Estimated by a model fitted to DFT

| compound | functional | remark | work of separation [J/m²] |
|---|---|---|---|
| cubic ThSe(100) on tetragonal NdOCl(001) | estimated r2SCAN+rVV10 | this method failed a lab check: work of separation | 0.86 |
| orthorhombic Ba₂ZnAs₂(010) on cubic Mg₂Sn(110) | estimated r2SCAN+rVV10 | - | 0.71 |
| Tl(0001)/VSi-terminated V₃Si(001) (A15 type) interface | estimated r2SCAN+rVV10 | this method has passed no lab check, and failed one on pairs that react | 1.89 |
| cubic VTc(110) on cubic BAs(110) | estimated r2SCAN+rVV10 | this method failed a lab check: work of separation | 3.35 |